Learned estimates of DFT results for materials that may not exist.

An As vacancy in Cd2Si2As3P [No. 5] was studied in ML-DD-RSH-CAM (remark: further charges may be stable), where its ε(0/1-) − Ev equals 0.63 eV. Within ML-r2SCAN, the (10-13) surface of MgTa3N [P3m1] is found to have a surface energy σ of 2.01 J/m2. Pb4Ca2SrS7 [No. 12] was studied in ML-r2SCAN+rVV10, where its effective hole mass equals 0.49 m₀. Within ML-HSE06, MnCaGe2Te4As2Se4 [No. 2] is found to have a predicted band gap Eg of 1.36 eV. In0.4375Ga0.5625As0.9375Sb0.0625/AlAs0.125Sb0.875 on InAs(001) was studied in ML-HSE06+SOC (remark: this method failed a lab check), where its conduction band offset Ec(second layer) − Ec(first layer) equals 1.26 eV. Within ML-r2SCAN+rVV10 with HSE06 band edges, I4/mmm Sr3Ti2O7(001) on Pbca HfO2(010) is found to have a valence band offset Ev(film) − Ev(substrate) of 0.15 eV. Bi2Mg2Sr [No. 164] was studied in ML-HSE06+SOC, where its effective hole mass equals 0.261 m₀. Within ML-r2SCAN, VSe2O6 [No. 14] is found to have an effective hole mass of 4.6 m₀. the (01-11) ordered KTe0.5Se1.5 surface [No. 147] was studied in ML-r2SCAN+rVV10, where its VBM depth below vacuum equals 4.89 eV. non-crystalline 55TiO2–17Ta2O5–28.1BaO (mol%) was studied in ML-r2SCAN (remark: a learned potential made the glass), where its ε(0) equals 20.4. Within ML-DD-RSH-CAM, N on Al's site in In3AlN4 [Pm] (remark: further charges may be stable) is found to have an ε(1+/0) − Ev of 1.40 eV. In3Mn2Ca4O12 [No. 26] (temp. 300 K) was studied in ML-r2SCAN+U, where its isotope-pure lattice thermal conductivity (LTC) equals 2.83 W/m-K. the (10-11) Pt7Cu2Zn3 surface [No. 166] was studied in ML-r2SCAN, where its surface energy σ equals 1.62 J/m2. Within ML-r2SCAN+U, BaU4O10 [I4/mmm] is found to have a bulk modulus of 173 GPa. La2Ag2S3Se [Cm] was studied in ML-HSE06, where its ion-clamped dielectric constant equals 6.84. Within ML-r2SCAN, RhRbSe2 [No. 25] is found to have an average linear thermal expansivity at T = 300 K of 15.0 ppm/°C.